Crystal, Symmetry, Case, Method, Result
rhombohedral ordered CuTe₀.₅Se₀.₅, "R3m, No. 160", -, ML-DFT-r2SCAN, energy of formation -0.10 eV/atom
orthorhombic Ga₃Zr₆Si, "Amm2, No. 38", -, ML-DFT-r2SCAN, bulk modulus 122 GPa
monoclinic Ga₆Sb₅Se₆, "P2, No. 3", "neutral vacant selenium site, Se-rich conditions", ML-r2SCAN+rVV10, defect formation energy 2.48 eV
HgC2S2O6F6, C2/c, -, ML-r2SCAN and r2SCAN+rVV10, static permittivity 4.31